# A fitted model's guesses for possibly hypothetical materials (not first-principles results)

ML-r²SCAN, quasi-harmonic to first order run on Gd6Ta6Cu2Ni15 (No. 63) finished: mean linear thermal expansion coefficient at 300 K from r2SCAN = 9 ppm/K
ML-r²SCAN+rVV10 run on amorphous As31Se41Te21S7 (remark: a learned potential made the glass) finished: elastic modulus (E) = 16 GPa